Crystal, Space group, System, Method, Remark, Result
orthorhombic TbZn7In2SnAu6, Cmmm, -, ML-r²SCAN, -, unscreened plasma frequency 5.40 eV
"glassy Ge–Te–Se (35 at.% Ge, 43 at.% Te and 22 at.% Se)", -, -, ML-r2SCAN with HSE06's shift, a learned potential made the glass; this method failed a lab check, predicted band gap energy by the Tauc method 0.68 eV
"melt-quenched amorphous Mo–W–Ge (68 at.% Mo, 26 at.% W and 6 at.% Ge)", -, -, ML-r²SCAN, a learned potential made the glass, density 12.16 g/cm³
rhombohedral Cr4TeSe2S3, R3, -, ML-r²SCAN, -, bulk modulus B0 78 GPa
"melt-quenched amorphous Fe–P–C (84 at.% Fe, 8 at.% P and 8 at.% C)", -, -, ML-r²SCAN, a learned potential made the glass; the modulus is about 15% above a fully relaxed glass's, Young's modulus E 151 GPa
glassy Nb0.49Hf0.31Y0.14Zr0.06Ox, -, -, ML-r2SCAN+rVV10, a learned potential made the glass, formation energy -3.29 eV per atom
Ba0.5Ca0.5HfO3/PbSnO3 on LaScO3(001), -, -, an ML model of a dielectric-dependent hybrid+SOC, this method failed a lab check, conduction band lineup (PbSnO3 measured from Ba0.5Ca0.5HfO3) -2.05 eV
monoclinic CrSiO3, C2/m, "neutral vacant oxygen site, O-rich", ML-r2SCAN+U, -, E_f 5.50 eV
hexagonal BaYZn3GaO7 (11-20), P63mc, from the bulk band edges, ML-r²SCAN, -, ionisation energy 6.11 eV
TaAg2, I4/mmm, -, ML-r²SCAN, -, electron-phonon resistivity at 300 K 9.4 μΩ cm
triclinic Pa2Sn4O9, P1, protactinium antisite on the oxygen site, ML-r2SCAN with HSE06 band edges, further charges may be stable, (+/0) charge transition level above the VBM 1.57 eV
CoGa3–ZnO(000-1) interface, -, -, ML-r²SCAN, -, energy per unit interface area 0.50 J m-2
hexagonal Ti36NiGe17N18, P-6m2, -, ML-GGA-PBEsol, -, heat of formation -1.28 eV per atom
tetragonal KI3O8, P-4, -, ML-r²SCAN, -, electron effective mass 1.64 mₑ
SrMgZn(PO4)2, P-1, -, ML-r2SCAN+U and HSE06, -, εs 8.5
I4/mmm Na2HgO2(110) on a C2/m BiS2(10-1) substrate, -, -, ML-r2SCAN+rVV10 with HSE06 band edges, -, valence band lineup (Na2HgO2 measured from BiS2) -1.30 eV